{"formula": "Au7Ba2Ge", "sg": "P-4m2", "xc": "ML-r2SCAN", "longitudinal sound velocity vL [km/s]": 2.71}
{"formula": "Zn2PtTi", "sg": "C2", "xc": "ML-r2SCAN", "longitudinal sound velocity vL [km/s]": 4.46}
{"formula": "Ga2Ca16Sr2Si21", "sg": "Pmmm", "xc": "ML-r2SCAN", "longitudinal sound velocity vL [km/s]": 6.56}
{"formula": "Ba6CuRu2O12", "sg": "I4/mmm", "xc": "ML-r2SCAN", "longitudinal sound velocity vL [km/s]": 5.15}
{"formula": "Dy2ZnAl6Si4", "sg": "R-3m", "xc": "ML-r2SCAN", "longitudinal sound velocity vL [km/s]": 5.89}
{"formula": "ZrMn2Ra3O9", "sg": "P-3m1", "xc": "ML-r2SCAN+U", "longitudinal sound velocity vL [km/s]": 6.03}
{"formula": "Re2Fe5Sc2Si2", "sg": "Amm2", "xc": "ML-r2SCAN", "longitudinal sound velocity vL [km/s]": 5.66}
{"formula": "CaTiIr2", "sg": "Iba2", "xc": "ML-r2SCAN", "longitudinal sound velocity vL [km/s]": 4.41}
{"formula": "VTaCaO6", "sg": "P-31c", "xc": "ML-r2SCAN", "longitudinal sound velocity vL [km/s]": 5.87}
{"formula": "Ti9Na3Ge6Sb23", "sg": "Cc", "xc": "ML-r2SCAN+rVV10", "longitudinal sound velocity vL [km/s]": 3.85}
{"formula": "SnBr2", "sg": "Pnma", "xc": "ML-r2SCAN+rVV10", "longitudinal sound velocity vL [km/s]": 2.38}
{"formula": "SnAg2YSi", "sg": "I4mm", "xc": "ML-r2SCAN", "longitudinal sound velocity vL [km/s]": 4.41}